Update: KGaS₂ ML-estimated highest phonon frequency is 379 cm⁻¹.

AsPt₃ has an ML-estimated elastic constant C44 that is 45.3 GPa.

# ML-estimated shear modulus of I₂Sb: 7.4 GPa

In NiH₄C₅P₃ the ML-estimated volume per atom is 14.22 Å³ at room temperature.